# Predictions of a model fitted to DFT for possibly hypothetical materials

At the ML-r2SCAN+rVV10 with HSE06 band edges level, a P6$_3$/mmc tungsten disulfide (0001)/P$\bar{1}$ Bi$_4$O$_7$(010) junction shows a valence offset (film less substrate) of -0.2 eV. At the ML-r2SCAN+rVV10 with HSE06 band edges level, Pm-3m BaSnO3(100) on P-3m1 La2O2S(0001) shows a valence offset (film less substrate) of -1.1 eV.